In FeSi2CdO6, ML-estimated modulus of rigidity is 59 GPa.
Properties of EuLuSnPd
ML-estimated shear modulus: 35.2 gigapascals